Machine-learning estimates for materials that may not exist.

TiRh$_{6}$Pt (Fm$\bar{3}$m); ML-DFT-r2SCAN; interband ε2 (1.25 eV) 59.3
Y2CuRhGe2 (P3m1); ML-DFT-r2SCAN; predicted band gap with spin-orbit coupling 0.00 eV
Ag$_{2}$HgSnS$_{4}$ (Pc), Hg monovacancy, in the growth that favours it most; ML-r2SCAN+rVV10 with HSE06 band edges (remark: further charges may be stable); formation energy with Fermi level at valence band top (charge +2) 1.44 eV
RbCsS (Pnma); ML-r2SCAN+rVV10 and r2SCAN; strongest infrared line 138 cm-1
La$_{14}$TiIr$_{7}$Se$_{37}$ (Pbam); ML-DFT-r2SCAN; spin polarisation of current -18 %
Sr$_{2}$Sn(OH)$_{8}$ (P2$_{1}$/c); ML-DFT-r2SCAN; highest polar longitudinal frequency 3763 cm-1
BaCd$_{3}$O$_{4}$ (Cmmm); ML-r2SCAN with spin–orbit coupling; valence spin splitting 0.00 meV
Rb$_{2}$Nb$_{2}$As$_{2}$S$_{11}$ (P2$_{1}$/m); ML-r2SCAN+rVV10; minimum lattice thermal conductivity 0.393 W/(m K)
SrCuTa$_{2}$ (P4/nmm); ML-DFT-r2SCAN; highest plasma frequency 4.51 eV
AgK$_{4}$Bi (C2/m); ML-DFT-r2SCAN; least unscreened plasma energy over polarisations 1.20 eV
Ba$_{2}$Co$_{3}$ (P$\bar{3}$m1); ML-r2SCAN+rVV10; elastic constant (C44) 0.8 GPa
C$_{6}$H$_{12}$SrO$_{12}$S$_{2}$ (P$\bar{1}$); ML-r2SCAN+rVV10; elastic constant (C13) 22 GPa